Estimated by a model fitted to DFT

| formula | symmetry | system | method | remark | result |
|---|---|---|---|---|---|
| BN | F-43m | C on N's site next to P on B's site | surrogate hybrid DFT (HSE06) | - | binding energy for (C_{N}-P_{B})′ from C_{N}′ + P_{B}^× (positive means attraction) 0.83 eV |
| zinc-blende GaAs | - | interstitial Pd (Pd_{i}) diffusion, charge state 0 | estimated DFT (r2SCAN) | - | migration barrier 0.29 eV |
| bixbyite In2O3 | - | Ag_{In}-Ti_{In} | surrogate hybrid DFT (HSE06) | shallow levels aren't counted | E_CBM - E(0/-) 1.48 eV |
| monoclinic HfO2 | P21/c, No. 14 | In_{Hf}-La_{Hf} | surrogate hybrid DFT (HSE06) | - | binding energy for n-type limit, E_F = E_c (positive means attraction) -0.06 eV |
| B4 ZnO | - | In_{Zn}-Zn_{O} | ML-estimated hybrid DFT (HSE06) | - | binding energy for p-type limit, E_F = E_v (positive means attraction) -1.63 eV |
| HfSiO4 | I41/amd | B on Si's site next to P on O's site | ML-hybrid DFT (HSE06) | - | binding energy for p-type limit, E_F = E_v (positive means attraction) 3.45 eV |
| SnO2 | P42/mnm | Fe migration by the interstitial mechanism, rutile, charge +3 | ML-predicted DFT (r2SCAN) | - | migration barrier 0.61 eV |
| zinc-blende SiC | - | Al_{C}-Cl_{C} | ML-predicted hybrid DFT (HSE06) | - | binding energy for (Al_{C}-Cl_{C})^• from Al_{C}′ + Cl_{C}^•• (positive means attraction) 1.1 eV |
| cubic Y2O3 | Ia-3 | Ag on Y's site next to F on O's site | estimated hybrid DFT (HSE06) | - | binding energy for (Ag_{Y}-F_{O})^• from Ag_{Y}^× + F_{O}^• (positive means attraction) 0.55 eV |
| monoclinic Ga2O3 | - | Zn_{Ga}-F_{i} | ML-estimated hybrid DFT (HSE06) | - | binding energy for Fermi level at the host's own trapped hole's level (positive means attraction) 0.17 eV |
| monoclinic ZrO2 | - | interstitial W (W_{i}) diffusion, charge state +1 | surrogate hybrid DFT (HSE06) | - | migration barrier 2.93 eV |
| tungstenite (WS2) | P63/mmc, No. 194 | Sr_{W}-N_{i} | surrogate hybrid DFT (HSE06) | - | binding energy for neutral defects (positive means attraction) 1.45 eV |
| rhombohedral YOF | - | interstitial Ti (Ti_{i}) diffusion, charge state +4 | surrogate hybrid DFT (HSE06) | - | migration barrier 1.91 eV |
| Si-I | - | Mg_{Si}-Pt_{Si} | ML-predicted hybrid DFT (HSE06) | - | binding energy for n-type limit, E_F = E_c (positive means attraction) 0.84 eV |
| wurtzite BeO | P63mc | Si on Be's site next to interstitial Cu | ML-hybrid DFT (HSE06) | - | binding energy for (Si_{Be}-Cu_{i})^• from Si_{Be}^× + Cu_{i}^• (positive means attraction) 1.46 eV |
| hexagonal La2O3 | P-3m1, No. 164 | O_{La}-Li_{i} | ML-predicted hybrid DFT (HSE06) | shallow levels aren't counted | E(4+/3+) - E_VBM 0.64 eV |